ML-r2SCAN predicts that Cu3Sb (copper(I) antimonide) [#63] has a cohesive energy including spin-orbit coupling of 3.4 eV atom⁻¹. ML-r2SCAN gives BaTaNbO6 [P-31c] a Debye temperature from the mean lattice vibrational frequency of 662 K. ML-r2SCAN+rVV10 predicts that RuTc2F12 [#2] has a vibrational free energy F_vib at T = 100 K of 57 meV/atom. ML-r2SCAN predicts that TiCr5Pt2 [#115] has a relative change in magnetic moment per unit volumetric strain, (dM/M)/(dV/V) of 2.0. ML-r2SCAN predicts that Ta3InSi2W3 [#6] has a plasmonic FOM (−Re ε/Im ε) at 633 nm of 0.0. ML-revTPSS predicts that V3Ru4Cu [#166] has a saturation magnetic polarisation J_s of 0.03 T. ML-r2SCAN + SOC predicts that Ra2PbThO6 [#148] has a k-linear conduction-band spin-splitting coefficient of 0.000 eV Å. ML-r2SCAN gives NaCl-type cerium monotelluride an ε″ (interband, 0.5 eV) of 25.